1. orthorhombic BaNiF4 (Cmcm, orthorhombic): ML-HSE06 hybrid DFT predicted band gap 6.17 eV
2. tetragonal BiOCl (I-42d, tetragonal): ML-HSE06 hybrid DFT predicted band gap 3.76 eV